Estimates, from a fitted model

Note that the room-temperature ML-estimated static relative permittivity of MgMnY$_2$O$_6$ is 15.6.